| crystal | method | specific interfacial energy [J/m^2] |
|---|---|---|
| AlGaN2 (10-10) covered by Zr3In | ML-r²SCAN | -1.03 |
| CdZnTe2 (110) covered by Zr5Si3 | ML-r²SCAN | 0.60 |
| Ti5Si3 on CdS(0001) | ML-r²SCAN | -0.41 |
| V3Pt on diamond(111) | ML-r²SCAN | 3.30 |
| 3C-SiC (100) covered by ErSb | ML-r²SCAN | 2.18 |
| NbH2 on CdSe(000-1) | ML-r²SCAN | 0.55 |
| Ga2AsP (001) covered by Pd2Si | ML-r²SCAN | 1.06 |
| NiAs on Cd2SeTe(110) | ML-r²SCAN | 0.85 |
| TaRh3 on Si(110), with segregated H | ML-r²SCAN | -0.55 |
| CdTe (001) covered by Al | ML-r²SCAN | 0.80 |
| AlN (000-1) covered by NbCr2 | ML-r²SCAN | 2.73 |
| α-Ga2O3 (0001) covered by HfZn2 | ML-r²SCAN | -2.95 |